Within ML-DFT (r2SCAN), SrMg(GeO3)2 (P1) (at 300 K) is found to have an isotopically pure lattice thermal conductivity of 2.7 W/(m K).